Task: estimate the ML-r2SCAN result for Ce<sub>2</sub>Ag<sub>9</sub>B<sub>4</sub>Pd (#139).
Answer: permittivity at 633 nm (ε1) -5.6

Task: estimate the ML-r2SCAN result for GaPtRhAg (#119).
Answer: permittivity at 633 nm (ε1) -2.5

Task: estimate the ML-r2SCAN result for MgZn10In (Pmmm).
Answer: permittivity at 633 nm (ε1) -32.7

Task: estimate the ML-r2SCAN result for Ca7Al3In3Ag3 (Cmcm).
Answer: permittivity at 633 nm (ε1) -7.7